Estimates for ideal, clean interfaces

According to ML-estimated r2SCAN+rVV10, a LiTl(111)/SrF₂(111) junction (remark: this method failed a lab check: work of separation) has a work per unit area to separate the interface into two free surfaces of 0.67 J/m². According to ML-estimated r2SCAN+rVV10, a Pd₇Se₄(010)/PrOI(001) junction (remark: this method failed a lab check: work of separation) has a work per unit area to separate the interface into two free surfaces of 0.4 J/m². At the ML-estimated r2SCAN+rVV10 level, P6/mmm ScB2(10-11) on F-43m AlSb(110) (remark: this method failed a lab check: work of separation) shows a work per unit area to separate the interface into two free surfaces of 1.67 J/m². According to ML-estimated r2SCAN+rVV10, I4/mmm Bi2O2Se(112) on F-43m ZnSe(110) has a work per unit area to separate the interface into two free surfaces of 0.48 J/m². At the ML-estimated r2SCAN+rVV10 level, a Ta₂GaC(0001)/ScPd₃(111) junction shows a work per unit area to separate the interface into two free surfaces of 4.39 J/m². According to ML-estimated r2SCAN+rVV10, Im-3m W(110) on P63mc Ru7B3(10-10) has a work per unit area to separate the interface into two free surfaces of 5.62 J/m². According to ML-estimated r2SCAN+rVV10, V-ended V₃Si(001) with a Ta(110) overlayer (remark: this method has passed no lab check, and failed one on pairs that react) has a reversible work per unit area to separate the interface into two free surfaces of 4.47 J/m². At the ML-estimated r2SCAN+rVV10 level, a TiW(111) [bcc (111)]/Ru(0001) junction shows a work per unit area to separate the interface into two free surfaces of 5.08 J/m². At the ML-estimated r2SCAN+rVV10 level, Fd-3m YIr2(111) on Pm-3m YAg(110) shows a work per unit area to separate the interface into two free surfaces of 2.89 J/m². According to ML-estimated r2SCAN+rVV10, a K₂HgO₂(001)/KMgH₃(110) junction has a work per unit area to separate the interface into two free surfaces of 0.22 J/m². At the ML-estimated r2SCAN+rVV10 level, a Ta₂Se₃(101̄)/CuAlSe₂(110) junction (remark: this method failed a lab check: work of separation) shows a work per unit area to separate the interface into two free surfaces of 0.28 J/m². At the ML-estimated r2SCAN+rVV10 level, OsO₂(110) with a Pb(001) overlayer (remark: this method has passed no lab check, and failed one on pairs that react) shows a reversible work per unit area to separate the interface into two free surfaces of 1.36 J/m². According to ML-estimated r2SCAN+rVV10, a Ba₃GeO(010)/NaCl(100) junction has a work per unit area to separate the interface into two free surfaces of 0.37 J/m². At the ML-estimated r2SCAN+rVV10 level, I4/mcm TiSb2(101) on Fm-3m YSe(100) shows a work per unit area to separate the interface into two free surfaces of 1.19 J/m². According to ML-estimated r2SCAN+rVV10, a TiSi(110)/Cu(110) junction has a work per unit area to separate the interface into two free surfaces of 3.25 J/m². According to ML-estimated r2SCAN+rVV10, tetragonal zirconia-structured HfO₂(001) with a Cu(111) overlayer (remark: this method failed a lab check: a work of adhesion's change between two substrates) has a reversible work per unit area to separate the interface into two free surfaces of 0.85 J/m². According to ML-estimated r2SCAN+rVV10, a fcc Co(100)/Ba₂HfS₄(001) junction (remark: this method failed a lab check: work of separation) has a work per unit area to separate the interface into two free surfaces of 1.35 J/m². At the ML-estimated r2SCAN+rVV10 level, a LiPd(0001)/NbGa₃(001) junction shows a work per unit area to separate the interface into two free surfaces of 2.98 J/m². At the ML-estimated r2SCAN+rVV10 level, a Pd₇Se₄(010)/BaI₂(100) junction (remark: this method failed a lab check: work of separation) shows a work per unit area to separate the interface into two free surfaces of 0.65 J/m². At the ML-estimated r2SCAN+rVV10 level, a ZrB₂(101̄1)/PtCoO₂(112̄0) junction shows a work per unit area to separate the interface into two free surfaces of 3.31 J/m². At the ML-estimated r2SCAN+rVV10 level, a LaOF(101)/BaMg₂Sb₂(0001) junction shows a work per unit area to separate the interface into two free surfaces of 0.97 J/m². According to ML-estimated r2SCAN+rVV10, a RhSi(100)/LiZnN(100) junction (remark: this method failed a lab check: work of separation) has a work per unit area to separate the interface into two free surfaces of 1.85 J/m². According to ML-estimated r2SCAN+rVV10, Pm-3m NbIr3(110) on Fm-3m KBr(100) (remark: this method failed a lab check: work of separation) has a work per unit area to separate the interface into two free surfaces of 0.71 J/m². According to ML-estimated r2SCAN+rVV10, a Pd₂Si(0001)/Pd₃B(010) junction has a work per unit area to separate the interface into two free surfaces of 3.04 J/m².